All values below are estimates from a machine-learned model of what the named method would give, not calculations or measurements. Some random noise has been added.

Property: segregation energy (final minus initial energy as the dopant leaves the semiconductor interior for the best interface site); system: a single aluminum interstitial at an interface site in the a-B₀.₉Hf₀.₁O₁.₅₅/Si(001) stack (remark: an idealized interface; a learned potential made the glass); surrogate r²SCAN value: -1.7 eV.
Using surrogate r²SCAN, we find that the best-site segregation energy (interface minus semiconductor interior) for the Zn (hcp)/Ge(001) heterointerface hosting an extra zirconium atom between lattice sites (remark: an idealized interface) is -2.9 eV.
The segregation energy (best interface site versus semiconductor bulk, negative values favour pile-up) for a single gold interstitial at the interface of Ge(001) with an overlayer of Er₅Si₃ (Mn5Si3 type) (remark: an idealized interface), according to surrogate r²SCAN, is about -3.5 eV.
System: an interstitial silver atom at the interface of Ni₃Ge on Si(001) (remark: an idealized interface); functional: surrogate r²SCAN; segregation energy per dopant atom: -1.2 eV.
Note that the surrogate r²SCAN bulk-to-interface segregation energy for the H_i defect located at the Si(001)/a-Al₂O₃ boundary (remark: an idealized interface; a learned potential made the glass) is -0.6 eV.
For an interstitial manganese atom at the Si(001) face beneath a layer of CaGe (remark: an idealized interface), the best-site segregation energy at the surrogate r²SCAN level of theory is -1.4 eV.
Evaluating the solute segregation energy (energy with the dopant at its preferred interface site less that with it in the semiconductor) for magnesium occupying one Si site located at the Si(001)/a-Zr₀.₆Tm₀.₄O₁.₅₄N₀.₁₇ boundary (remark: an idealized interface; a learned potential made the glass) with surrogate r²SCAN gives about -6.23 eV.
